These calculated values have been blurred a little, so none is exact

{"formula": "diamond cubic Si", "sg": "Fd-3m", "case": "Sn on Si's site next to Sn on Si's site", "xc": "approximate hybrid DFT (HSE06)", "binding energy (positive if they attract) (between neutral defects) [eV]": 0.02}
{"formula": "C", "sg": "Fd-3m", "case": "Be on C's site next to Mg on C's site", "xc": "approximate hybrid DFT (HSE06)", "binding energy (positive if they attract) (Fermi level at the valence band's top) [eV]": 5.59}
{"formula": "wurtzite gallium(III) nitride", "sg": "P63mc, #186", "case": "complex of a Sc dopant on a Ga site and a vacant N site", "xc": "approximate hybrid DFT (HSE06)", "binding energy (positive if they attract) (Sc_Ga(0) + v_N(0) → Sc_Ga–v_N(0)) [eV]": 0.86}
{"formula": "monoclinic ZrO2", "sg": "P21/c", "case": "Al on Zr's site next to Ca on Zr's site", "xc": "approximate hybrid DFT (HSE06)", "remark": "the host may rearrange around Al_Zr–Ca_Zr(-1); the host may rearrange around Ca_Zr(0)", "binding energy (positive if they attract) (Al_Zr(-1) + Ca_Zr(0) → Al_Zr–Ca_Zr(-1)) [eV]": 1.19}
{"formula": "diamond-cubic Ge", "sg": "Fd-3m", "case": "In on Ge's site next to interstitial H", "xc": "approximate hybrid DFT (HSE06)", "binding energy (positive if they attract) (In_Ge(-1) + H_i(+1) → In_Ge–H_i(0)) [eV]": 0.56}
{"formula": "corundum (aluminum oxide)", "case": "complex of a F dopant on an O site and a Ga dopant on an Al site", "xc": "approximate hybrid DFT (HSE06)", "remark": "some electrons of Ga_Al(-2) may be the host's own", "binding energy (positive if they attract) (F_O(+1) + Ga_Al(-2) → F_O–Ga_Al(-1)) [eV]": 2.02}
{"formula": "o-hafnia", "sg": "Pca21, #29", "case": "complex of a F dopant on an O site and a Sc dopant on a Hf site", "xc": "approximate hybrid DFT (HSE06)", "binding energy (positive if they attract) (F_O(-1) + Sc_Hf(-1) → F_O–Sc_Hf(-2)) [eV]": 0.27}
{"formula": "wurtzite aluminum nitride", "case": "complex of a B dopant on an Al site and an Y dopant on an Al site", "xc": "approximate hybrid DFT (HSE06)", "binding energy (positive if they attract) (B_Al(+1) + Y_Al(0) → B_Al–Y_Al(+1)) [eV]": 0.71}
{"formula": "zincblende gallium(III) arsenide", "sg": "F-43m, #216", "case": "complex of a Sn dopant on a Ga site and the H interstitial", "xc": "approximate hybrid DFT (HSE06)", "binding energy (positive if they attract) (between neutral defects) [eV]": 1.92}
{"formula": "cubic calcium fluoride", "case": "complex of a Na dopant on a Ca site and a Na dopant on a Ca site", "xc": "approximate hybrid DFT (HSE06)", "binding energy (positive if they attract) (Na_Ca(-1) + Na_Ca(-1) → Na_Ca–Na_Ca(-2)) [eV]": -0.6}
{"formula": "4H-silicon carbide", "sg": "P63mc, #186", "case": "complex of a Ge dopant on a Si site and a Ti dopant on a Si site", "xc": "approximate hybrid DFT (HSE06)", "binding energy (positive if they attract) (between neutral defects) [eV]": -0.14}
{"formula": "alpha-quartz silicon dioxide", "case": "complex of a Zr dopant on a Si site and the Li interstitial", "xc": "approximate hybrid DFT (HSE06)", "binding energy (positive if they attract) (Zr_Si(0) + Li_i(+1) → Zr_Si–Li_i(+1)) [eV]": -0.04}
{"formula": "wurtzite zinc(II) oxide", "case": "complex of a Cu dopant on a Zn site and a vacant O site", "xc": "approximate hybrid DFT (HSE06)", "binding energy (positive if they attract) (Cu_Zn(0) + v_O(+2) → Cu_Zn–v_O(+2)) [eV]": 1.03}
{"formula": "HfZrO4", "sg": "Pc", "case": "Mg on Hf's site next to a vacancy of O, an ordered alloy", "xc": "approximate hybrid DFT (HSE06)", "remark": "the host may rearrange around Mg_Hf(0)", "binding energy (positive if they attract) (between neutral defects) [eV]": 6.73}
{"formula": "bixbyite indium(III) oxide", "case": "complex of a C dopant on an O site and a Ti dopant on an In site", "xc": "approximate hybrid DFT (HSE06)", "remark": "the host may rearrange around C_O–Ti_In(+5); C_O–Ti_In(+5) may not be converged; the host may rearrange around C_O(+4)", "binding energy (positive if they attract) (C_O(+4) + Ti_In(+1) → C_O–Ti_In(+5)) [eV]": -0.3}
{"formula": "rutile stannic oxide", "sg": "P42/mnm, #136", "case": "complex of a Ta dopant on a Sn site and the H interstitial", "xc": "approximate hybrid DFT (HSE06)", "binding energy (positive if they attract) (Ta_Sn(+1) + H_i(+1) → Ta_Sn–H_i(+2)) [eV]": -0.2}